Estimated by a model fitted to DFT

When an empty Si lattice site with the In_Si substitutional defect as its nearest neighbour in 3C-SiC is calculated with surrogate HSE06 (remark: shallow levels aren't counted), the transition level above valence band (0/-1) is 0.93 eV.
When the first-neighbour pair formed by a single Pd atom replacing Ge and one O atom in place of a host Ge atom in zinc-blende SiGe (an ordered alloy) is calculated with surrogate HSE06 (remark: shallow levels aren't counted), the transition level above valence band (-1/-2) is 1.04 eV.
When the S_Ge-Li_i complex in germanium is calculated with surrogate HSE06 (remark: shallow levels aren't counted), the transition level above valence band (+1/-1) is 0.73 eV.
We ran ML-estimated HSE06 on La substituting for Si beside C in place of one Zr atom in zircon (ZrSiO4) (remark: shallow levels aren't counted) and found that its thermodynamic charge transition level (+1/0) from the valence band is 1.21 eV.
We ran ML-HSE06 on the Hf_Al-La_Al pair in wurtzite AlN (remark: shallow levels aren't counted) and found that its transition level above valence band (+2/+1) is 0.14 eV.
When Hf at a Zn site next to an extra, interstitial C atom in sphalerite (ZnS) is calculated with surrogate HSE06 (remark: shallow levels aren't counted), the ε(0/-1) − E_V is 3.3 eV.
We ran ML-estimated HSE06 on Li on Si's site next to O on N's site in β-Si3N4 (remark: shallow levels aren't counted) and found that its ε(0/-1) above the valence band maximum is 1.35 eV.
When a single N atom replacing O immediately neighbouring the Sr-on-Ge substitution in rutile GeO2 is calculated with ML-predicted HSE06 (remark: shallow levels aren't counted), the E(+4/+3) − E_VBM is 0.44 eV.
We ran ML-HSE06 on interstitial H as a nearest neighbour of P occupying one Ga site in wurtzite GaN (remark: shallow levels aren't counted) and found that its E(+3/+1) − E_VBM is 1.57 eV.
When a complex of Sb occupying one La site and N at a site normally held by O at nearest-neighbour separation in hexagonal La2O3 is calculated with ML-predicted HSE06 (remark: shallow levels aren't counted), the location of ε(+5/+4) above the valence band edge is 1.44 eV.
When the nearest-neighbour configuration of the Cu_i defect and a single N interstitial in baddeleyite-type HfO2 is calculated with ML-HSE06 (remark: shallow levels aren't counted), the position of the 0/-2 level above the VBM is 3.47 eV.
We ran ML-estimated HSE06 on the Nb_Cu-Ni_Cu pair in cuprite (Cu2O) (remark: shallow levels aren't counted) and found that its location of ε(+2/+1) above the valence band edge is 0.63 eV.